Ba<sub>0.5</sub>Sr<sub>0.5</sub>HfO<sub>3</sub>/lanthanum scandate on a (001) Ba<sub>0.5</sub>Pb<sub>0.5</sub>Hf<sub>0.75</sub>Sn<sub>0.25</sub>O<sub>3</sub> substrate by an ML model of a dielectric-dependent hybrid + SOC (remark: this method failed a lab check) -> electron barrier from the first layer into the second 0.5 eV